In place of calculations or measurements, all entries below give a machine-learned model's estimate of what the named method would yield. Some random noise has been added.

With surrogate HSE06, the pairing energy (neutral defects, isolated defects minus complex) for the $\mathrm{Ga_{Ge}}$-$\mathrm{W_{Ge}}$ associate in zinc-blende SiGe (F$\bar{4}$3m, #216, chemically ordered alloy) is about 0.39 eV.
For the SbCV complex in Ge, surrogate HSE06 gives the cluster binding energy (isolated neutral vacancy and dopants minus the neutral cluster) as 1.87 eV.
The predicted binding energy (positive if they attract) (between neutral defects) for the $\mathrm{Re_{Si}}$–$\mathrm{Sn_{Si}}$ complex in elemental silicon-I, using surrogate HSE06, is 0.1 eV.
According to surrogate HSE06, the interstitial-to-cluster binding energy for a vacancy decorated with three S on adjacent substitutional sites in diamond-cubic Ge (Fd-3m) after capturing one Li atom in an interstitial position (remark: all defects neutral) equals 1.7 eV.
For a system consisting of the Pd–W complex (Pdᵢ–Wᵢ) in Si, the surrogate HSE06 binding energy (positive if they attract) (between neutral defects) is about 1.4 eV.
The surrogate HSE06 data give the capture energy (drop in energy on adding one neutral interstitial to the neutral cluster) for the vacancy-centred Se2V cluster in diamond cubic Si (Fd-3m) with a single Co interstitial attached as about 2.59 eV.
For a complex of a Ni atom occupying a Si lattice site and an Y atom occupying a Ge lattice site (NiSi–YGe) in zinc-blende SiGe (atomically ordered alloy), the surrogate HSE06 association energy (energy cost of separating the pair) for neutral pair from neutral constituents is 2.16 eV.
Applied to Fe_i–Ru_i in zinc-blende GeSi (F-43m, an ordered alloy), surrogate HSE06 gives the complex binding energy for neutral defects (positive if bound) as 1.0 eV.
For reference, the surrogate HSE06 pairing energy (> 0 is attractive) for neutral pair from neutral constituents for a pair made of interstitial vanadium and a substitutional Zn dopant in Si is 1.8 eV.
